Estimated by a model fitted to DFT

| Crystal | Space group | System | Functional | Remark | Result |
|---|---|---|---|---|---|
| 4H-SiC | - | nearest-neighbor pair of a Li_i interstitial and substitutional phosphorus on the silicon sublattice | ML-HSE06 | shallow levels aren't counted | +2/0 thermodynamic level below the CBM 0.74 eV |
| C | Fd-3m | Ge substituting for C next to a Sc atom occupying a C site | surrogate HSE06 | - | fixed-charge binding energy (q = 0) -0.13 eV |
| zinc-blende GaAs | - | Sr on Ga's site next to interstitial C | ML-estimated HSE06 | - | binding energy evaluated at mid-gap 0.5 eV |
| Al2O3 | R-3c | Pd atom at an interstitial site carrying total charge +3, corundum | ML-estimated r2SCAN | - | long-range migration barrier 3.28 eV |
| α-quartz SiO2 | - | Zr_Si substitution beside Be substituting for Si | ML-estimated HSE06 | - | binding energy (positive if they attract) (Be_Si(0) + Zr_Si(0) → Be_Si–Zr_Si(0)) 1.2 eV |
| wurtzite GaN | - | F_N-V_N pair | surrogate HSE06 | shallow levels aren't counted | (+3/+1) level measured from the valence band maximum 1.97 eV |
| HfO2 | Pca21 | nearest-neighbor pair of a vacant Hf site and Al substituting for Hf | estimated HSE06 | - | energy gain upon Al_Hf(0) + v_Hf(0) → Al_Hf–v_Hf(0) 1.16 eV |
| silicon-I | - | interstitial vanadium paired with a silicon vacancy | ML-predicted HSE | shallow levels aren't counted | E_CBM - E(-/0) 0.38 eV |
| rhombohedral LaAlO3 | - | nearest-neighbor pair of a Lu_Al substitution and a Li_La substitution | estimated HSE06 | - | binding energy (positive if they attract) (Li_La(+1) + Lu_Al(+1) → Li_La–Lu_Al(+2)) 1.06 eV |
| zinc-blende ZnS | - | Zn vacancy next to F at an interstitial site | ML-HSE06 | - | binding energy (positive if they attract) (v_Zn(0) + F_i(-1) → v_Zn–F_i(-1)) 1.08 eV |
| rutile TiO2 | P42/mnm | Li on Ti's site next to Nb on Ti's site | estimated HSE06 | shallow levels aren't counted | 0/-2 level below the conduction band minimum 2.59 eV |
| β-Ga2O3 | C2/m | substitutional Te on the O site immediately neighbouring the Mg_Ga substitutional defect | ML-HSE06 | - | binding energy with pair and constituents neutral 1.33 eV |